Predictions of a model fitted to DFT for known or invented materials.

Q: What does ML-r²SCAN give for cubic Fe2TiSi (110) [Fm-3m] (from the bulk band edges)?
A: The ionization potential (IP) is 4.4 eV.